A fitted model's guesses for materials that may not exist (not first-principles results):

Within ML-GGA-PBEsol, SnWMo (103) (space group Imma) is found to have a vacuum work function of 4.42 eV.